Surrogate-model predictions

monoclinic HfO2, complex of Y substituting for Hf and interstitial N / surrogate HSE06 / binding energy (positive if they attract) (between neutral defects): 2.6 eV
3C-SiC (F-43m), Pt substituting for Si next to Be substituting for Si / estimated HSE06 / binding energy (positive if they attract) (Be_Si(0) + Pt_Si(+1) → Be_Si–Pt_Si(+1)): 0.89 eV
wurtzite AlN (P63mc), P occupying one Al site and Zn substituting for Al side by side / ML-HSE06 (remark: shallow levels aren't counted) / energy of the +1/-1 transition below the conduction band bottom: 1.19 eV